Predictions of a model fitted to DFT (not first-principles results):

## Fe9RhAl4 (R-3m)
ML-r²SCAN results
cohesive energy: 4.63 eV/atom

## Na8IrPd3F24 (P42/mnm)
ML-r2SCAN with spin–orbit coupling results
conduction spin splitting: 0.0 meV

## Sr₂AlInS₅ (Cmc2₁, #36)
ML-r2SCAN shifted to the HSE06 gap results
refractive index at long wavelengths: 2.28

## Pd₂Au₂In (P4/mbm, #127)
ML-r²SCAN results
interband ε2 (1 eV): 27.0

## Ba₉Nb₂VAg₃S₁₈ (C2, #5)
ML-r2SCAN+rVV10 shifted to the HSE06 gap results
birefringence at long wavelengths: 0.117

## Sr9Ca10La6Ir6O39 (I4/mmm)
ML-r²SCAN results
states at Fermi level: 0.136 per eV per atom

## Rb3KOs2O8 (P-3m1)
ML-r²SCAN results
electron Frohlich coupling: 10.8

## Ag₃MgScSe₄ (P4̄3m, #215)
ML-r²SCAN results
elastic constant (C44): 9.7 GPa

## Ag₂CdSiTe₄ (I4/mcm, #140)
ML-HSE06 results
reflectance below the gap: 0.251

## LuScS₂Cl₂(021) (Pmm2, #25), from the bulk band edges
ML-HSE06 results
electron affinity: 4.09 eV

## Ca₁₁Nb₂CdGa₂O₂₀ (Cmmm, #65)
ML-r²SCAN results
cohesive energy: 5.71 eV/atom

## FrKRbCrH₆ (P1̄, #2)
ML-r2SCAN shifted to the HSE06 gap results
onset of direct absorption at 10 per μm: 5.51 eV